A fitted model's guesses for materials that may not exist

PON (space group C2), at 300 K / ML-DFT-r2SCAN / median lifetime (heat carriers) 11.9 ps
MoCa3NaO6 (space group R-3c), at 300 K / ML-DFT-r2SCAN / median lifetime (heat carriers) 4.4 ps
ordered Mg0.5Zn0.5GeP2 (space group I-4), at 300 K / ML-r2SCAN+rVV10 / median lifetime (heat carriers) 85 ps
SrSbBO4 (space group P2_1/m), at 300 K / ML-DFT-r2SCAN / median lifetime (heat carriers) 9.2 ps
GdYO2Se (space group P1), at 300 K / ML-DFT-r2SCAN / median lifetime (heat carriers) 15.2 ps
NiMgSrF6 (space group P-31c), at 300 K / ML-r2SCAN+U / median lifetime (heat carriers) 8.1 ps
V3N5 (space group Cmcm), at 300 K / ML-DFT-r2SCAN / median lifetime (heat carriers) 9.1 ps
alluaudite-like AgNi3H2P3O12, at 300 K / ML-r2SCAN+U / median lifetime (heat carriers) 4.8 ps
Cu2Y2O5 (space group C2/m), at 300 K / ML-DFT-r2SCAN / median lifetime (heat carriers) 2.66 ps
AuAgSeS3 (space group P2_1/m), at 300 K / ML-DFT-r2SCAN / median lifetime (heat carriers) 26.0 ps
Bi2Ca3 (space group P-3m1), at 300 K / ML-r2SCAN+rVV10 / median lifetime (heat carriers) 15.3 ps
CaFe2O4-type Gd2BaO4, at 300 K / ML-DFT-r2SCAN / median lifetime (heat carriers) 11.7 ps
FeSr5Sb2P4 (space group Fdd2), at 300 K / ML-r2SCAN+rVV10 / median lifetime (heat carriers) 12.7 ps
Sr2Si3S3O5 (space group Cmmm), at 300 K / ML-r2SCAN+rVV10 / median lifetime (heat carriers) 5.1 ps
V3Si2O8 (space group Cmce), at 300 K / ML-r2SCAN+U / median lifetime (heat carriers) 17.0 ps
In3Ga9Mo2I6 (space group Imm2), at 300 K / ML-r2SCAN+rVV10 / median lifetime (heat carriers) 12.5 ps